According to ML-r2SCAN meta-GGA, Pt3Ca on amorphous Al2O3 (remark: a learned potential made the glass; this method failed a lab check) has a WF_eff of 3.94 eV.
According to ML-r2SCAN meta-GGA, monoclinic Ru3 Si1 Ti4 (space group Pm) has a plasma frequency ωp of 2.27 eV.
At the ML-r2SCAN+rVV10 level, Li12Ca4Mg2Si3Se6 (space group P4/mbm) (at 300 K) shows an isotopically pure lattice thermal conductivity of 2.69 W m⁻¹ K⁻¹.
According to ML-r2SCAN meta-GGA, the (2 1 1) facet of tetragonal O8 Si1 Ti1 Zr2 (space group I-42m) has an E_surf of 1.39 J/m².
At the ML-r2SCAN+rVV10 level, triclinic F1 Po1 S1 (space group P-1) shows an estimated energy band gap of 0.07 eV.
At the ML-r2SCAN+rVV10 level, a TiC (100) contact to single-layer PtSe2 shows an unrelaxed separation energy per unit area of 0.65 J/m².
According to ML-r2SCAN+rVV10 with HSE06 band edges, Pa-3 SrN2O6 (110) covered by Pa-3 RuS2 (100) has a barrier height for holes going from RuS2 to SrN2O6 of 3.39 eV.
At the ML-r2SCAN meta-GGA level, a-ZrO2 covered by crystalline Ru3Co, with 7 interfacial O atoms per nm² (remark: a learned potential made the glass) shows an unrelaxed interfacial separation energy per unit area of 1.71 J/m².